compound	symmetry	case	theory	remark	transition level above valence band (0/-1) [eV]
Zn3SeS2	Cc	As on Se's site	ML-HSE06 hybrid DFT	further charges may be stable	0.78